Properties predicted by machine learning for real and hypothetical materials (not first-principles results).

When the antiperovskite Ti3AlN(110)/hexagonal BN(0001) interface, lattice match 2 is calculated with ML-r2SCAN+rVV10 with HSE06 band edges (remark: this method failed a lab check), the electron Schottky barrier is 1.54 eV. We ran ML-r2SCAN on CoNi3Ir3Ru9 (I4/mcm) and found that its electron-phonon resistivity at 300 K is 34.1 μΩ·cm. We ran ML-r2SCAN on Ca6HgIn7S16 (I-42d) and found that its ΔH_f is -1.34 eV atom⁻¹. We ran ML-r2SCAN+rVV10 on a (011)-oriented surface of ScTi2N2 (Immm) and found that its electron work function is 3.68 eV. When the (20-1) surface of CsRbTa4O11 (C2/m) is calculated with ML-r2SCAN, the ionization potential is 5.86 eV. We ran ML-r2SCAN on Ti-doped Ta at 400 K and found that its intergranular segregation free energy is -0.41 eV. When rhombohedral Ga2O3(01-12) grown on α-SeO2(100) is calculated with ML-r2SCAN+rVV10 (remark: this method failed a lab check), the work per unit area to separate the interface into two free surfaces is 0.50 J/m2. We ran ML-r2SCAN+rVV10 on ML HfSe2 supported on TiN(100) and found that its unrelaxed work of separation W_sep is 0.90 J/m2. When ZnGa2Se4 (zinc gallium selenide) (C2) is calculated with ML-r2SCAN+rVV10, the estimated band gap is 1.86 eV. We ran ML-r2SCAN on ZrCoCuIn (F-43m) and found that its bulk elastic modulus is 131 GPa. When CaSn3I8 (Pm) is calculated with ML-HSE06, the estimated band gap is 2.55 eV. We ran ML-r2SCAN+U on Sc2Ti7O15 (P-1) and found that its G-modulus is 82 GPa.